Surrogate-model predictions

Task: estimate the surrogate r²SCAN+rVV10 result for the orthorhombic cobalt digermanide (110)/cubic ZrMo$_{2}$(111) interface.
Answer: separation work 4.64 J/m²